Calculated results with some random noise added

4H-SiC (No. 186), Ga_Si-S_C pair by approximate HSE06 => complex binding energy ((Ga_Si–S_C)• from Ga_Si′ + S_C••, energy released on pairing) 1.35 eV
α-quartz SiO2 (P3221), C on O's site next to interstitial Cu by approximate HSE06 => complex binding energy ((C_O–Cuᵢ)′ from C_O′′ + Cuᵢ•, energy released on pairing) 3.36 eV
diamond cubic Si (Fd-3m), Sb on Si's site next to Zn on Si's site by approximate HSE06 => complex binding energy (p-type limit, E_F = E_v, energy released on pairing) 0.39 eV
HfO₂ (No. 29), Mg_Hf-Ti_Hf pair by approximate HSE06 => complex binding energy ((Mg_Hf–Ti_Hf)′′ from Mg_Hf′′ + Ti_Hf×, energy released on pairing) 0.38 eV
sapphire (Al₂O₃), Ca_Al-Mg_Al pair by approximate HSE06 => complex binding energy (neutral defects, energy released on pairing) 0.31 eV
wurtzite GaN (P63mc), Sc on Ga's site next to interstitial N by approximate HSE06 => complex binding energy ((Sc_Ga–Nᵢ)• from Sc_Ga× + Nᵢ•, energy released on pairing) -0.06 eV